# Learned estimates of DFT results for known or invented materials (not calculations)

Q: What does ML-r2SCAN meta-GGA give for amorphous Al–Y–Ta–O–N (28.1 at.% Al, 8 at.% Y, 4 at.% Ta, 51.5 at.% O and 8.4 at.% N) (remark: a learned potential made the glass)?
A: The E<sub>form</sub> is -2.94 eV per atom.